Formula, Case, Functional, Remark, Midgap formation energy [eV]
Suzuki-type Na₆CdCl₈, "Cl-site S (S_Cl), in the growth environment that most promotes this defect", ML-r2SCAN with HSE06 band edges, further charges may be stable, 1.70